Approximate values from a learned model for real and hypothetical materials.

[ML-r2SCAN meta-GGA] amorphous Sr58Si27La15 oxide (remark: a learned potential made the glass): predicted gap with tail states = 3.78 eV
[ML-HSE06 hybrid DFT] amorphous SiO2–Ta2O5 (90.1 mol% SiO2, 9.9 mol% Ta2O5) (remark: a learned potential made the glass): predicted gap with tail states = 5.56 eV
[ML-r²SCAN+D3] amorphous Ge6Si28As17S49 (at.%) (remark: a learned potential made the glass): predicted gap without tail states = 2.22 eV
[ML-HSE06 hybrid DFT] amorphous Al0.57B0.31La0.12O1.21N0.2 (remark: a learned potential made the glass): predicted gap with tail states = 4.61 eV